These calculated values have been blurred a little, so none is exact

With approximate r2SCAN, we obtain for As migration by the interstitial mechanism in La2O3 (P-3m1) (hexagonal, charge +3) (remark: The lowest form's or the saddle's largest moves, in the smaller cell and then in HSE06, add up to over 0.8 Å, so HSE06's value is less sure) a migration barrier (within the (0 0 1) plane) of 2.55 eV.
With approximate r2SCAN, we obtain for B hopping between interstitial positions in Si$_{2}$N$_{2}$O (Cmc2$_{1}$, no. 36) (orthorhombic, charge state +3) a migration barrier (along [0 0 1]) of 1.45 eV.
With approximate r2SCAN, we obtain for Pd hopping between interstitial positions in Sc$_{2}$O$_{3}$ (Ia$\bar{3}$, no. 206) (bixbyite, charge state +2, unpaired electrons: 2) (remark: If the spin changes on the way, to 0 unpaired electrons, the barrier in r2SCAN could be as low as 1.37 eV; If the spin changes on the way, to 0 unpaired electrons, the barrier in HSE06 could be as low as 1.28 eV) a migration barrier (in all three dimensions) of 2.4 eV.
With approximate HSE06, we obtain for Cr hopping between interstitial positions in BeO (P6$_{3}$mc, no. 186) (wurtzite, charge state +3, unpaired electrons: 3) a migration barrier (within the (0 0 1) plane) of 1.66 eV.
Calculations on Ru hopping between interstitial positions in CaF$_{2}$ (Fm$\bar{3}$m, no. 225) (fluorite-type, charge state +1, unpaired electrons: 3) with approximate r2SCAN (remark: 1 of the search's elastic bands or relaxations gave no result, which could hide a lower path; r2SCAN's barrier changed by -0.36 eV from the smaller supercell to the larger, so it may not be converged in the cell's size) yield a migration barrier (in all three dimensions) of 2.8 eV.
With approximate r2SCAN, we obtain for diffusion of the $\mathrm{P_{Si}}$-$\mathrm{V_{Si}}$ complex in SiC (P6$_{3}$mc, no. 186) (4H, charge state -2, unpaired electrons: 1) a migration barrier (within the (0 0 1) plane) of 3.04 eV.
With approximate r2SCAN, we obtain for diffusion of the $\mathrm{B_{In}}$-$\mathrm{V_{In}}$ complex in InP (F$\bar{4}$3m, no. 216) (zinc-blende, charge state -3) a migration barrier (in all three dimensions) of 2.67 eV.
Calculations on C hopping between interstitial positions in BN (P6$_{3}$/mmc, no. 194) (hexagonal, charge state 0, unpaired electrons: 2) with approximate r2SCAN yield a migration barrier (within the (0 0 1) plane) of 0.7 eV.
Calculations on diffusion of the $\mathrm{Sn_{Hf}}$-$\mathrm{V_{Hf}}$ complex in HfO$_{2}$ (Pca2$_{1}$, no. 29) (polar orthorhombic, charge state -4) with approximate r2SCAN (remark: The r2SCAN search in the smaller supercell gave a path whose top lies 0.5 eV above this path's highest saddle in that same cell; The r2SCAN search in 96 sites also met a path whose top is at only about 2.2 eV) yield a migration barrier (along [0 0 1]) of 2.95 eV.
Calculations on Ti migration by the vacancy mechanism in CdTe (F-43m) (zinc-blende, on Cd's site, paired with a vacancy of Cd, charge 0) with approximate r2SCAN yield a migration barrier (in all three dimensions) of 1.35 eV.
Calculations on O hopping between interstitial positions in GaP (F$\bar{4}$3m, no. 216) (zinc-blende, charge state 0) with approximate HSE06 yield a migration barrier (in all three dimensions) of 2.32 eV.
With approximate r2SCAN, we obtain for diffusion of the $\mathrm{S_{O}}$-$\mathrm{V_{O}}$ complex in ZrO$_{2}$ (P2$_{1}$/c, no. 14) (monoclinic, charge state 0) (remark: In HSE06, in the smaller cell, the end of a hop relaxed to below the form that HSE06's barrier counts from, so that barrier may be too low by about 0.1 eV) a migration barrier (along [0 1 0]) of 2.36 eV.
With approximate r2SCAN, we obtain for S migration by the vacancy mechanism in Ga2O3 (C2/m) (β-phase, on O's site, paired with a vacancy of O, charge +2) a migration barrier (along [0 1 0]) of 1.92 eV.
With approximate r2SCAN, we obtain for Hf hopping between interstitial positions in MgO (Fm$\bar{3}$m, no. 225) (rock-salt, charge state +4) (remark: 1 of the search's elastic bands or relaxations gave no result, which could hide a lower path; r2SCAN's barrier changed by +1.18 eV from the smaller supercell to the larger, so it may not be converged in the cell's size; In r2SCAN another form that isn't compact lies up to 0.4 eV below the one that the barrier counts from) a migration barrier (in all three dimensions) of 4.04 eV.
With approximate r2SCAN, we obtain for Cr hopping between interstitial positions in ordered Si$_{0.5}$Ge$_{0.5}$ (F$\bar{4}$3m, no. 216) (ordered zinc-blende, charge state +1, unpaired electrons: 5) a migration barrier (in all three dimensions) of 0.58 eV.
Calculations on diffusion of the $\mathrm{Sn_{Ta}}$-$\mathrm{V_{Ta}}$ complex in Ta (Im$\bar{3}$m, no. 229) (bcc) with approximate r2SCAN yield a migration barrier (in all three dimensions) of 0.92 eV.